ML estimates.

[ML-r2SCAN+rVV10] monoclinic Cs2SiTe4 (C2/m), temp. 300 K: isotopically pure lattice thermal conductivity = 0.36 W/m·K
[ML-r²SCAN] SrCa2N2 (Imm2), temperature: 300: mean κ_lat at 300 K with no phonon–isotope scattering (r2SCAN phonon BTE) = 5.2 W/m·K
[ML-r2SCAN+U+rVV10] Cs8PuIn4I24 (P21/c), at 300 K: isotopically pure lattice thermal conductivity = 0.240 W/m·K
[ML-r2SCAN+rVV10] tetragonal ZnBeTe2 (P-4m2): mean κ_lat at 300 K with no phonon–isotope scattering (r2SCAN phonon BTE) = 23.7 W/m·K
[ML-r²SCAN] orthorhombic Y2AlN3 (Imm2): mean κ_lat at 300 K with no phonon–isotope scattering (r2SCAN phonon BTE) = 12.4 W/m·K
[ML-r2SCAN+rVV10] rhombohedral Cs2K4Zr3Ag6Po12 (R3m): mean κ_lat at 300 K with no phonon–isotope scattering (r2SCAN phonon BTE) = 0.320 W/m·K
[ML-r²SCAN] BeAl2SiN4 (Pmn21): mean κ_lat at 300 K with no phonon–isotope scattering (r2SCAN phonon BTE) = 104 W/m·K
[ML-r2SCAN+rVV10] monoclinic CsCuAu2S2 (C2/m), temp. 300 K: isotopically pure lattice thermal conductivity = 0.84 W/m·K
[ML-r²SCAN] NaSc3Te5 (C2/m), temperature: 300: mean κ_lat at 300 K with no phonon–isotope scattering (r2SCAN phonon BTE) = 1.39 W/m·K
[ML-r²SCAN] trigonal Cu3Al3TaSi2O14 (P321), temp. 300 K: isotopically pure lattice thermal conductivity = 2.69 W/m·K
[ML-r²SCAN] monoclinic Ba3Sc2N4 (C2/c), temperature: 300: mean κ_lat at 300 K with no phonon–isotope scattering (r2SCAN phonon BTE) = 1.67 W/m·K
[ML-r2SCAN+rVV10] rhombohedral Tl2Ge5Se6S2 (R3m), temperature: 300: mean κ_lat at 300 K with no phonon–isotope scattering (r2SCAN phonon BTE) = 0.61 W/m·K
[ML-r2SCAN+rVV10] triclinic Sr2ZnNP (P-1), temp. 300 K: isotopically pure lattice thermal conductivity = 3.7 W/m·K
[ML-r2SCAN+rVV10] hexagonal TiMoSe2S2 (P-6m2), temperature: 300: mean κ_lat at 300 K with no phonon–isotope scattering (r2SCAN phonon BTE) = 38 W/m·K
[ML-r²SCAN] rhombohedral SrMg(HfO3)2 (R-3), temp. 300 K: isotopically pure lattice thermal conductivity = 5.6 W/m·K
[ML-r2SCAN+rVV10] orthorhombic Ca3SrTe4 (Cmmm), temp. 300 K: isotopically pure lattice thermal conductivity = 7.7 W/m·K
[ML-r²SCAN] tetragonal BaSrWO5 (P4_22_12), temp. 300 K: isotopically pure lattice thermal conductivity = 1.48 W/m·K
[ML-r²SCAN] rhombohedral KScO2 (R-3m), temp. 300 K: isotopically pure lattice thermal conductivity = 10.6 W/m·K
[ML-r2SCAN+U] rhombohedral Zn2CrV3O8 (R-3), temp. 300 K: isotopically pure lattice thermal conductivity = 26.9 W/m·K
[ML-r2SCAN+rVV10] orthorhombic Sr2CaBiSb (Cmc2_1), temp. 300 K: isotopically pure lattice thermal conductivity = 1.01 W/m·K
[ML-r²SCAN] monoclinic Eu6Gd9Si10Br5O40 (P2/c), temp. 300 K: isotopically pure lattice thermal conductivity = 1.51 W/m·K
[ML-r²SCAN] Ca3Y2Sb4 (Pc), temperature: 300: mean κ_lat at 300 K with no phonon–isotope scattering (r2SCAN phonon BTE) = 1.59 W/m·K
[ML-r²SCAN] Zn2P2S6 (Pnnm), at 300 K: isotopically pure lattice thermal conductivity = 1.29 W/m·K
[ML-r2SCAN+rVV10] monoclinic RbNa3Ga4Se6 (C2/m), temperature: 300: mean κ_lat at 300 K with no phonon–isotope scattering (r2SCAN phonon BTE) = 1.15 W/m·K
[ML-r2SCAN+rVV10] MgCd3Te4 (I-42m): mean κ_lat at 300 K with no phonon–isotope scattering (r2SCAN phonon BTE) = 4.0 W/m·K
[ML-r²SCAN] cubic GeTe (F-43m), temp. 300 K: isotopically pure lattice thermal conductivity = 5.2 W/m·K
[ML-r²SCAN] monoclinic Zn2Ga8As8WS4 (P2_1/c): mean κ_lat at 300 K with no phonon–isotope scattering (r2SCAN phonon BTE) = 10.7 W/m·K
[ML-r²SCAN] monoclinic Ba3Ca6Ac2O22 (C2/c): mean κ_lat at 300 K with no phonon–isotope scattering (r2SCAN phonon BTE) = 2.24 W/m·K
[ML-r²SCAN] LiAl3SiSb2 (P3m1), at 300 K: isotopically pure lattice thermal conductivity = 7.4 W/m·K
[ML-r2SCAN+U] tetragonal ZnFeGeO4 (P4_122), temp. 300 K: isotopically pure lattice thermal conductivity = 13.3 W/m·K
[ML-r²SCAN] CaBON (P-1), at 300 K: isotopically pure lattice thermal conductivity = 3.7 W/m·K
[ML-r²SCAN] monoclinic CsRbCdPb (P2_1/m), temp. 300 K: isotopically pure lattice thermal conductivity = 0.36 W/m·K